Machine-learning estimates, not calculations

compound & symmetry & case & functional & result \\
\hline
zinc-blende GaAs & - & niobium replacing a gallium atom next to interstitial lithium & ML-predicted HSE06 & binding energy (positive if they attract) (Nb_Ga(0) + Li_i(+1) → Nb_Ga–Li_i(+1)) 0.19 eV \\
3C-SiC & - & nearest-neighbour pair of a single Te atom replacing Si and substitutional Pd on the C site & ML-estimated HSE06 & E_B (neutral) 3.34 eV \\
α-quartz SiO2 & - & Na substituting for Si next to Zr substituting for Si & estimated HSE06 & binding energy of the pair in charge state 0 1.18 eV \\
wurtzite AlN & P63mc & substitutional Ga on the Al site paired with an interstitial Be atom at nearest-neighbour distance & ML-predicted HSE06 & binding energy (positive if they attract) (Fermi level at mid-gap) 0.14 eV \\
monoclinic ZrO2 & P21/c & Ca on Zr's site next to In on Zr's site & ML-HSE06 & charge-conserving binding energy for Ca_Zr(-2) + In_Zr(-1) → Ca_Zr–In_Zr(-3) -0.27 eV \\
wurtzite ZnO & P63mc & complex of an O_Zn substitution and a Li atom at an interstitial site & ML-predicted HSE06 & energy gain upon O_Zn(0) + Li_i(+1) → O_Zn–Li_i(+1) 1.02 eV \\
HfZrO4 & Pc & complex of carbon at an oxygen site and a Li_i interstitial, an ordered alloy & ML-predicted HSE06 & binding energy (attraction positive) for C_O(+2) + Li_i(+1) → C_O–Li_i(+3) -0.05 eV \\
quartz-type GeO2 & - & nearest-neighbor pair of gallium substituting for germanium and calcium in place of one germanium atom & ML-estimated HSE06 & binding energy for all-neutral constituents 1.6 eV \\